Estimated by a model fitted to DFT

Ru(0001) on a BeO(10−10) substrate was studied in estimated r²SCAN+rVV10 (remark: this method failed a lab check: a work of adhesion's change between two substrates), where its interfacial work of separation equals 0.9 J/m^2.
Within estimated r²SCAN+rVV10, Sc2O2S(0001) on top of InSe(0001) (P63/mmc) is found to have an interfacial work of separation of 0.2 J/m^2.
Al(100) on top of LaScO3(100) was studied in estimated r²SCAN+rVV10 (remark: this method failed a lab check: work of separation), where its interfacial work of separation equals 1.3 J/m^2.
Within estimated r²SCAN+rVV10, ZnO(0001)B on top of BaZnO2(10-10) is found to have an interfacial work of separation of 2.2 J/m^2.
TbMg(110) on top of CoSi(110) was studied in estimated r²SCAN+rVV10, where its interfacial work of separation equals 2.9 J/m^2.
Within estimated r²SCAN+rVV10, tetragonal HfO2(100) on top of Sr3BiN(100) is found to have an interfacial work of separation of 1.5 J/m^2.
Within estimated r²SCAN+rVV10, tetragonal YSi2(103) on top of Mo(110) is found to have an interfacial work of separation of 3.6 J/m^2.
Within estimated r²SCAN+rVV10, TiSi2(001) (Fddd) on top of RbSmSe2(10-11) (remark: this method failed a lab check: work of separation) is found to have an interfacial work of separation of 0.7 J/m^2.